A fitted model's guesses for known or invented materials:

Formula & Space group & System & Theory & Remark & Result \\
\hline
cubic Fe₃Pt & Pm3̄n & (321) surface & ML-RPBE & - & RPBE-calculated adsorption energy E_ads for CH₃ 0.53 eV \\
Ba3Ca11Mg2Ga6 & Pnma & - & ML-r2SCAN & - & bulk modulus 25.9 GPa \\
Ge(110)–MoNi₃ interface & - & - & ML-r2SCAN with HSE06 band edges & this method failed a lab check & Schottky barrier to the conduction band 0.54 eV \\
Fm3̄m Al(100)/Fm3̄m PtIn₂(110) interface, coincidence cell 3 & - & - & ML-r2SCAN+rVV10 & this method failed a lab check & interface separation energy 1.95 J m⁻² \\
orthorhombic ordered GeTe₀.₈Se₀.₂ & Imm2 & (010) surface & an ML model of the study of adsorption in HSE06+D4 (starting from r2SCAN+rVV10's structures) & - & energy of adsorption of oxygen from D4-corrected HSE06 1.62 eV \\
Fm3̄m LaS(100)/P4₂/mnm TaO₂(100) interface & - & - & ML-r2SCAN+rVV10 & this method failed a lab check & interface separation energy 1.32 J m⁻² \\
Y3Ga4PdRh4 & Cm & - & ML-r2SCAN & - & plasma energy ħω_p 3.48 eV \\
monoclinic YbUSi₂O₇ & C2 & - & ML-r2SCAN+U & - & enthalpy of formation -3.38 eV per atom \\
cubic FeNi₆Ge & Fm3̄m & - & ML-PBEsol & - & bulk resistivity at room temperature 14.3 μΩ-cm \\
CdGaON & Pca21 & - & ML-G0W0 with spin-orbit coupling & - & predicted band gap 1.77 eV \\
hexagonal WMoS₃Se & P6̄m2 & evaluated at temperature T = 300 K & ML-r2SCAN+rVV10 & - & lattice contribution to thermal conductivity in the isotopically pure limit 86 W m⁻¹ K⁻¹ \\
ZrRuSi on AlN(0001) & - & - & ML-r2SCAN with HSE06 band edges & this method failed a lab check & Schottky barrier to the conduction band 2.68 eV \\